Ta5N6(0001) grown on Rb2O(111) by ML-r2SCAN+rVV10 (remark: this method failed a lab check) => work of separation per unit area 1.80 J m-2
Pt(111) on Pd2Si(11−21) (Fe2P structure) by ML-r2SCAN+rVV10 (remark: this method failed a lab check) => interface separation energy 3.74 J m-2